{"compound": "MnO₃Zr", "space_group": "R3̄", "system": "hydrogen at an interstitial site", "method": "ML-HSE", "remark": "further charges may be stable", "transition level above valence band (+1/0) [eV]": 3.04}
{"compound": "amorphous Sc0.7Tm0.3O1.5 on InSb", "method": "ML-r2SCAN with hybrid band edges", "remark": "a learned potential made the glass; this method failed a lab check; 4f levels left out", "electron barrier [eV]": 3.25}
{"compound": "amorphous Pb39Co32Ti29 oxide", "method": "ML-r2SCAN+rVV10", "remark": "a learned potential made the glass", "density [g/cm³]": 6.52}
{"compound": "F₅Mo", "space_group": "Pbcm", "method": "ML-r2SCAN+U+rVV10", "remark": "without LO-TO splitting", "top optical phonon [cm⁻¹]": 786}